Surrogate-model predictions

Formula, Theory, W_sep [J/m^2]
Mg (10-10) on rock-salt NbN (100), ML-predicted r²SCAN+rVV10, 1.49